Within ML-r2SCAN, PrSiP3 [Pna21] is found to have a bulk modulus B of 72 GPa.
Within ML-r²SCAN+rVV10, bilayer Fe3Se4 (remark: this method failed a lab check) is found to have a work of separation of 0.38 J/m².
Within ML-r²SCAN+rVV10, the (10-12) Li8AsCl5 surface [P-6m2] is found to have a surface energy γ of 0.4 J/m².
Fm-3m Ag(111) on Fdd2 TiP2S6(100) was studied in ML-r²SCAN+rVV10 with HSE06 band edges (remark: this method failed a lab check), where its Schottky barrier to the conduction band equals 0.5 eV.